Estimated by a model fitted to DFT

Q: What does ML-predicted r²SCAN+rVV10 give for P6222 NbSi2(10-10) on Fddd RuGa2(111) (remark: this method failed a lab check: work of separation)?
A: The W_sep is 3 J/m².

Task: estimate the ML-predicted r²SCAN+rVV10 result for rhombohedral BaTiO₃(11-20) with a hexagonal MoS₂(0001) overlayer.
Answer: W_sep 0.4 J/m²

Q: What does ML-predicted r²SCAN+rVV10 give for CuInS₂(110) with a Cu₃VS₄(110) overlayer?
A: The W_sep is 0.8 J/m².

Task: estimate the ML-predicted r²SCAN+rVV10 result for Cmcm BaCu4S3(010) on P-3m1 HfSe2(0001).
Answer: W_sep 0.5 J/m²